Compound	Method	Remark	Result
In₀.₄₃₇₅Al₀.₅₆₂₅As₀.₃₇₅P₀.₆₂₅/GaAs₁₋ₓSbₓ (x = 0.0625) interface, coherently strained to (001)-oriented Ge	ML-HSE06 with spin–orbit coupling	this method failed a lab check	Ev(In₀.₄₃₇₅Al₀.₅₆₂₅As₀.₃₇₅P₀.₆₂₅) - Ev(GaAs₀.₉₃₇₅Sb₀.₀₆₂₅) -0.64 eV
In0.0625Al0.75Ga0.1875Sb/Al0.625In0.375As0.6875P0.3125 on InAs(110)	ML-HSE06 with spin–orbit coupling	this method failed a lab check	Ev(In₀.₀₆₂₅Al₀.₇₅Ga₀.₁₈₇₅Sb) - Ev(Al₀.₆₂₅In₀.₃₇₅As₀.₆₈₇₅P₀.₃₁₂₅) 0.59 eV
MgS₁₋ₓSeₓ (x = 0.5)/Si₁₋ₓGeₓ (x = 0.9375) interface, coherently strained to (001)-oriented Ge	ML-HSE06 with spin–orbit coupling	this method failed a lab check	Ev(MgS₀.₅Se₀.₅) - Ev(Si₀.₀₆₂₅Ge₀.₉₃₇₅) -2.32 eV
InₓGa₁₋ₓAs (x = 0.1875)/GaAs₁₋ₓPₓ (x = 0.1875) interface, coherently strained to (001)-oriented Al₀.₄₃₇₅Ga₀.₅₆₂₅As	ML-HSE06 with spin–orbit coupling	this method failed a lab check	Ev(In₀.₁₈₇₅Ga₀.₈₁₂₅As) - Ev(GaAs₀.₈₁₂₅P₀.₁₈₇₅) 0.13 eV
In0.125Al0.125Ga0.75As0.375P0.625/Al0.375Ga0.625As0.9375Sb0.0625 on GaAs(110)	ML-HSE06 with spin–orbit coupling	this method failed a lab check	Ev(In₀.₁₂₅Al₀.₁₂₅Ga₀.₇₅As₀.₃₇₅P₀.₆₂₅) - Ev(Al₀.₃₇₅Ga₀.₆₂₅As₀.₉₃₇₅Sb₀.₀₆₂₅) -0.23 eV
In0.125Al0.1875Ga0.6875As/Al0.1875Ga0.8125As0.875P0.125 on GaAs0.3125P0.6875(001)	ML-HSE06 with spin–orbit coupling	this method failed a lab check	Ev(In₀.₁₂₅Al₀.₁₈₇₅Ga₀.₆₈₇₅As) - Ev(Al₀.₁₈₇₅Ga₀.₈₁₂₅As₀.₈₇₅P₀.₁₂₅) 0.14 eV
Si₁₋ₓGeₓ (x = 0.875)/Si₁₋ₓGeₓ (x = 0.125) interface, coherently strained to (001)-oriented Si	ML-HSE06 with spin–orbit coupling	this method failed a lab check	Ev(Si₀.₁₂₅Ge₀.₈₇₅) - Ev(Si₀.₈₇₅Ge₀.₁₂₅) 0.79 eV
InₓAl₁₋ₓAs (x = 0.8125)/Hg₀.₄₃₇₅Mg₀.₅₆₂₅S₀.₁₈₇₅Se₀.₈₁₂₅ interface, coherently strained to (001)-oriented Al₀.₆₂₅Ga₀.₃₇₅As	ML-HSE06 with spin–orbit coupling	this method failed a lab check	Ev(In₀.₈₁₂₅Al₀.₁₈₇₅As) - Ev(Hg₀.₄₃₇₅Mg₀.₅₆₂₅S₀.₁₈₇₅Se₀.₈₁₂₅) 1.00 eV
ZnₓCd₁₋ₓSe (x = 0.5625)/In₀.₀₆₂₅Al₀.₈₁₂₅Ga₀.₁₂₅As interface, coherently strained to (001)-oriented Zn₀.₅₆₂₅Mg₀.₄₃₇₅S	ML-HSE06 with spin–orbit coupling	this method failed a lab check	Ev(Zn₀.₅₆₂₅Cd₀.₄₃₇₅Se) - Ev(In₀.₀₆₂₅Al₀.₈₁₂₅Ga₀.₁₂₅As) -0.49 eV
InₓGa₁₋ₓAs (x = 0.5625)/In₀.₈₇₅Ga₀.₁₂₅As₀.₆₈₇₅P₀.₃₁₂₅ interface, coherently strained to (110)-oriented InP	ML-HSE06 with spin–orbit coupling	this method failed a lab check	Ev(In₀.₅₆₂₅Ga₀.₄₃₇₅As) - Ev(In₀.₈₇₅Ga₀.₁₂₅As₀.₆₈₇₅P₀.₃₁₂₅) 0.04 eV
In₀.₁₈₇₅Al₀.₈₁₂₅As₀.₁₂₅P₀.₈₇₅/Al₀.₂₅Ga₀.₇₅As₀.₃₇₅P₀.₆₂₅ interface, coherently strained to (001)-oriented In₀.₀₆₂₅Al₀.₉₃₇₅P	ML-HSE06 with spin–orbit coupling	this method failed a lab check	Ev(In₀.₁₈₇₅Al₀.₈₁₂₅As₀.₁₂₅P₀.₈₇₅) - Ev(Al₀.₂₅Ga₀.₇₅As₀.₃₇₅P₀.₆₂₅) -0.43 eV
Al0.5625Ga0.4375N/ZnO on GaN(10−10)	ML-HSE06 with spin–orbit coupling	this method failed a lab check	Ev(Al₀.₅₆₂₅Ga₀.₄₃₇₅N) - Ev(ZnO) -0.38 eV
Ge0.875Sn0.125/Si0.28125Ge0.71875 on Ge0.875Sn0.125(001)	ML-HSE06 with spin–orbit coupling	this method failed a lab check	Ev(Ge₀.₈₇₅Sn₀.₁₂₅) - Ev(Si₀.₂₈₁₂₅Ge₀.₇₁₈₇₅) 0.17 eV
Ge/Al₀.₁₂₅Ga₀.₈₇₅As₀.₈₇₅P₀.₁₂₅ interface, coherently strained to (001)-oriented GaAs	ML-HSE06 with spin–orbit coupling	this method failed a lab check	Ev(Ge) - Ev(Al₀.₁₂₅Ga₀.₈₇₅As₀.₈₇₅P₀.₁₂₅) 0.69 eV
InₓGa₁₋ₓAs (x = 0.5)/InAs₁₋ₓPₓ (x = 0.875) interface, coherently strained to (001)-oriented GaAs	ML-HSE06 with spin–orbit coupling	this method failed a lab check	Ev(In₀.₅Ga₀.₅As) - Ev(InAs₀.₁₂₅P₀.₈₇₅) 0.37 eV
Al0.3125Ga0.6875As/Hg0.25Cd0.75Te on GaSb(110)	ML-HSE06 with spin–orbit coupling	this method failed a lab check	Ev(Al₀.₃₁₂₅Ga₀.₆₈₇₅As) - Ev(Hg₀.₂₅Cd₀.₇₅Te) -0.22 eV
Ge0.90625Sn0.09375/Si0.3125Ge0.6875 on Si(001)	ML-HSE06 with spin–orbit coupling	this method failed a lab check	Ev(Ge₀.₉₀₆₂₅Sn₀.₀₉₃₇₅) - Ev(Si₀.₃₁₂₅Ge₀.₆₈₇₅) 0.54 eV
InₓAl₁₋ₓAs (x = 0.5)/In₀.₀₆₂₅Al₀.₄₃₇₅Ga₀.₅P₀.₇₅Sb₀.₂₅ interface, coherently strained to (001)-oriented GaAs	ML-HSE06 with spin–orbit coupling	this method failed a lab check	Ev(In₀.₅Al₀.₅As) - Ev(In₀.₀₆₂₅Al₀.₄₃₇₅Ga₀.₅P₀.₇₅Sb₀.₂₅) 0.01 eV
InAs/AlₓGa₁₋ₓSb (x = 0.375) interface, coherently strained to (110)-oriented In₀.₂₅Ga₀.₇₅As	ML-HSE06 with spin–orbit coupling	this method failed a lab check	Ev(InAs) - Ev(Al₀.₃₇₅Ga₀.₆₂₅Sb) -0.57 eV
In₀.₉₃₇₅Ga₀.₀₆₂₅As₀.₅₆₂₅Sb₀.₄₃₇₅/InSb interface, coherently strained to (001)-oriented GaSb	ML-HSE06 with spin–orbit coupling	this method failed a lab check	Ev(In₀.₉₃₇₅Ga₀.₀₆₂₅As₀.₅₆₂₅Sb₀.₄₃₇₅) - Ev(InSb) -0.48 eV
GaAs₁₋ₓSbₓ (x = 0.6875)/In₀.₂₅Al₀.₇₅As₀.₂₅Sb₀.₇₅ interface, coherently strained to (110)-oriented InP	ML-HSE06 with spin–orbit coupling	this method failed a lab check	Ev(GaAs₀.₃₁₂₅Sb₀.₆₈₇₅) - Ev(In₀.₂₅Al₀.₇₅As₀.₂₅Sb₀.₇₅) 0.14 eV
InₓGa₁₋ₓAs (x = 0.4375)/ZnₓMg₁₋ₓSe (x = 0.6875) interface, coherently strained to (110)-oriented InP	ML-HSE06 with spin–orbit coupling	this method failed a lab check	Ev(In₀.₄₃₇₅Ga₀.₅₆₂₅As) - Ev(Zn₀.₆₈₇₅Mg₀.₃₁₂₅Se) 1.16 eV
InAs/AlAs₁₋ₓSbₓ (x = 0.9375) interface, coherently strained to (001)-oriented GaSb	ML-HSE06 with spin–orbit coupling	this method failed a lab check	Ev(InAs) - Ev(AlAs₀.₀₆₂₅Sb₀.₉₃₇₅) -0.16 eV
InₓGa₁₋ₓAs (x = 0.1875)/InₓGa₁₋ₓP (x = 0.375) interface, coherently strained to (001)-oriented In₀.₆₂₅Ga₀.₃₇₅P	ML-HSE06 with spin–orbit coupling	this method failed a lab check	Ev(In₀.₁₈₇₅Ga₀.₈₁₂₅As) - Ev(In₀.₃₇₅Ga₀.₆₂₅P) 0.39 eV
AlAs₁₋ₓPₓ (x = 0.1875)/In₀.₆₂₅Al₀.₀₆₂₅Ga₀.₃₁₂₅As₀.₆₂₅P₀.₃₇₅ interface, coherently strained to (001)-oriented GaAs	ML-HSE06 with spin–orbit coupling	this method failed a lab check	Ev(AlAs₀.₈₁₂₅P₀.₁₈₇₅) - Ev(In₀.₆₂₅Al₀.₀₆₂₅Ga₀.₃₁₂₅As₀.₆₂₅P₀.₃₇₅) -0.60 eV
In0.6875Ga0.3125P/In0.5Al0.5As0.125P0.875 on InP(110)	ML-HSE06 with spin–orbit coupling	this method failed a lab check	Ev(In₀.₆₈₇₅Ga₀.₃₁₂₅P) - Ev(In₀.₅Al₀.₅As₀.₁₂₅P₀.₈₇₅) 0.15 eV
In₀.₃₇₅Al₀.₆₂₅P₀.₉₃₇₅Sb₀.₀₆₂₅/AlAs₁₋ₓSbₓ (x = 0.625) interface, coherently strained to (110)-oriented GaAs	ML-HSE06 with spin–orbit coupling	this method failed a lab check	Ev(In₀.₃₇₅Al₀.₆₂₅P₀.₉₃₇₅Sb₀.₀₆₂₅) - Ev(AlAs₀.₃₇₅Sb₀.₆₂₅) -0.96 eV
In0.5625Ga0.4375As/Al0.5625Ga0.4375P0.1875Sb0.8125 on InAs(001)	ML-HSE06 with spin–orbit coupling	this method failed a lab check	Ev(In₀.₅₆₂₅Ga₀.₄₃₇₅As) - Ev(Al₀.₅₆₂₅Ga₀.₄₃₇₅P₀.₁₈₇₅Sb₀.₈₁₂₅) -0.14 eV
GaAs/GaAs₁₋ₓPₓ (x = 0.9375) interface, coherently strained to (001)-oriented GaAs	ML-HSE06 with spin–orbit coupling	this method failed a lab check	Ev(GaAs) - Ev(GaAs₀.₀₆₂₅P₀.₉₃₇₅) 0.25 eV
In0.5Ga0.5As/In0.125Al0.875As0.5Sb0.5 on InAs(001)	ML-HSE06 with spin–orbit coupling	this method failed a lab check	Ev(In₀.₅Ga₀.₅As) - Ev(In₀.₁₂₅Al₀.₈₇₅As₀.₅Sb₀.₅) 0.13 eV
GaAs₁₋ₓSbₓ (x = 0.125)/AlAs₁₋ₓSbₓ (x = 0.5625) interface, coherently strained to (001)-oriented InP	ML-HSE06 with spin–orbit coupling	this method failed a lab check	Ev(GaAs₀.₈₇₅Sb₀.₁₂₅) - Ev(AlAs₀.₄₃₇₅Sb₀.₅₆₂₅) 0.24 eV
Si₁₋ₓGeₓ (x = 0.40625)/AlP₁₋ₓSbₓ (x = 0.25) interface, coherently strained to (001)-oriented GaAs	ML-HSE06 with spin–orbit coupling	this method failed a lab check	Ev(Si₀.₅₉₃₇₅Ge₀.₄₀₆₂₅) - Ev(AlP₀.₇₅Sb₀.₂₅) 0.51 eV